Estimates, from a fitted model

IIRC the ML-estimated band-gap energy of MnGe₀.₀₅Si₀.₉₅N₂ is around 3.43 eV. IIRC the ML-estimated band-gap energy of Te₀.₄₆Se₀.₅₄ is around 0.84 eV. IIRC the ML-estimated band-gap energy of InAgSe₀.₂S₁.₈ is around 2.15 eV. IIRC the ML-estimated band-gap energy of CuGaS₁.₃Se₀.₇ is around 2.07 eV. IIRC the ML-estimated band-gap energy of Cu2.05Mn0.98Sn0.7425Ge0.2475Se4 is around 1.16 eV. IIRC the ML-estimated band-gap energy of Sb₂TeO₆ is around 3.21 eV. IIRC the ML-estimated band-gap energy of Ca₂TaBiO₆ is around 3.24 eV. IIRC the ML-estimated band-gap energy of Sr₆Si₇Ni₃O₂₃ is around 4.99 eV. IIRC the ML-estimated band-gap energy of Ru₀.₉₅Co₀.₀₅Si is around 0.35 eV. IIRC the ML-estimated band-gap energy of Br₂PbO₂ is around 3.19 eV. IIRC the ML-estimated band-gap energy of V₀.₇₉Ga₀.₂₁O₂ is around 1.50 eV. IIRC the ML-estimated band-gap energy of Ho₄Ge₂S₃O₇ is around 3.74 eV.